Output of a DFT surrogate for materials that may not exist.

Calculations on LaBiS3 [Pnma] with ML-r²SCAN+rVV10 yield a predicted band-gap energy of 1.70 eV.

Calculations on ZrAs2O7 [Pnnm] with ML-DFT-r2SCAN yield a shear modulus of elasticity of 35.3 GPa.

Calculations on Br on F's site in Bi2F7 [P21/m] (in the growth that favours it most) with ML-r²SCAN+rVV10 with HSE06 band edges (remark: further charges may be stable) yield a formation energy ΔE_f with the Fermi level at the center of the bandgap of 1.43 eV.

Calculations on O vacancy in MgSO4 [Cmcm] (in the growth that favours it most) with ML-r²SCAN with HSE06 band edges (remark: further charges may be stable) yield a formation energy ΔE_f with the Fermi level at the center of the bandgap of 1.36 eV.